Machine-learning estimates, not calculations

According to surrogate HSE06, a nearest-neighbor Sr_Mo–Te_S pair in 2H-moly disulfide [P6_3/mmc, no. 194] has a binding energy of the complex for (Sr_Mo-Te_S)^- from Sr_Mo^- + Te_S^0 (energy cost of separating the pair) of 0.29 eV.
At the surrogate HSE06 level, a nearest-neighbor Se_O–Cr_i pair in monoclinic hafnium(IV) oxide (remark: shallow levels aren't counted) shows an E(2+/+) - E_VBM of 2.87 eV.
At the ML-estimated HSE06 level, Pd migration by the interstitial mechanism in YOF [R-3m] (rhombohedral, charge +2) shows a migration barrier of 2.05 eV.
At the ML-HSE06 level, a nearest-neighbor B_Sn–F_O pair in rutile tin(IV) oxide [P4_2/mnm, no. 136] (remark: shallow levels aren't counted) shows an E(+/0) - E_VBM of 0.54 eV.
According to ML-HSE06, a nearest-neighbor Li_Cd–Y_Cd pair in zinc-blende cadmium(II) telluride has a binding energy of the complex for neutral defects (energy cost of separating the pair) of 1.84 eV.
According to ML-predicted r²SCAN, Na migration by the vacancy mechanism in Ge [Fd-3m] (diamond-cubic, on Ge's site, paired with a vacancy of Ge, charge +1) has a migration barrier of 1.55 eV.
At the ML-predicted HSE06 level, Re on Cu's site next to interstitial C in Cu2O [Pn-3m] (remark: shallow levels aren't counted) shows an E(+/0) - E_VBM of 0.65 eV.
According to surrogate HSE06, Au_i migration in cubic indium monophosphide (InP) [F-43m, no. 216] (zinc-blende, singly negative) has a migration barrier of 0.74 eV.
At the surrogate HSE06 level, a nearest-neighbor Al_Ca–V_Ca pair in cubic calcium difluoride (CaF2) [Fm-3m, no. 225] shows a binding energy of the complex for (Al_Ca-V_Ca)^0 from Al_Ca^+ + V_Ca^- (energy cost of separating the pair) of 0.81 eV.
At the surrogate HSE06 level, C on Si's site next to P on O's site in alpha-quartz SiO2 [P3221] shows a binding energy of the complex for Fermi level at the valence band maximum (energy cost of separating the pair) of 3.27 eV.
At the surrogate r²SCAN level, Lu_i migration in cubic diindium trioxide (In2O3) [Ia-3, no. 206] (bixbyite, triply positive) shows a migration barrier of 1.91 eV.
According to ML-HSE06, a nearest-neighbor Be_Al–Cu_La pair in rhombohedral lanthanum aluminium oxide [R-3c, no. 167] has a binding energy of the complex for (Be_Al-Cu_La)^0 from Be_Al^0 + Cu_La^0 (energy cost of separating the pair) of 0.8 eV.